ML-DFT (r2SCAN) gives Au$_3$La$_2$Zn$_5$(211) surface (Ibam) an electron work function of 3.6 eV.

ML-r2SCAN+U gives the (11-3) surface of Ca2FeAmO6 (P21/c) a surface formation energy of 1.1 J/m2.

ML-r2SCAN and HSE06 predicts that Al$_6$IrO$_{12}$ (R$\bar{3}$) has an electronic dielectric constant of 4.8.

ML-DFT (r2SCAN) gives Mg2Zn3Si (P63/mmc) a r2SCAN plasma frequency of 5.8 eV.

ML-DFT (r2SCAN) predicts that a largely disordered LuTi electrode on ZrO$_2$, with 2 O/nm² at the interface (remark: a learned potential made the glass; this method failed a lab check) has a WF_eff of 3.4 eV.

ML-DFT-PBEsol predicts that the (112) surface of Rb7Rh4 (C2/m) has an electron work function of 2.1 eV.

ML-r2SCAN+rVV10 with HSE06 band edges predicts that tetragonal KAgO(110) with an orthorhombic PbCl$_2$(100) overlayer has a valence band discontinuity ΔE$_v$ (positive if higher in PbCl$_2$) of -2.3 eV.

an ML model of a dielectric-dependent hybrid + spin-orbit coupling predicts that the Ag$_{0.5}$K$_{0.5}$NbO$_3$/Sr$_{0.5}$Ba$_{0.5}$TiO$_3$ heterojunction on a (001) KNbO$_3$ substrate (remark: this method failed a lab check) has a conduction band discontinuity ΔE$_c$ (positive if higher in Ba$_{0.5}$Sr$_{0.5}$TiO$_3$) of 0.5 eV.

ML-DFT (r2SCAN) predicts that AlCo$_2$Mg (Fm$\bar{3}$m) has a modulus of rigidity of 91 GPa.

ML-DFT (r2SCAN) predicts that La8AlGe2 (Immm) has a ΔH$_f$ of -0.4 eV per atom.

ML-r2SCAN with HSE06's shift predicts that non-crystalline Co$_{0.79}$Sb$_{0.21}$ (remark: a learned potential made the glass; this method failed a lab check) has a predicted Tauc optical gap of 2.6 eV.

ML-r2SCAN with hybrid band edges predicts that a film of Hf$_{0.9}$Sc$_{0.1}$O$_{1.95}$ on GaN (remark: a learned potential made the glass; this method failed a lab check) has a conduction band offset (Hf$_{0.9}$Sc$_{0.1}$O$_{1.95}$ relative to GaN) of 1.9 eV.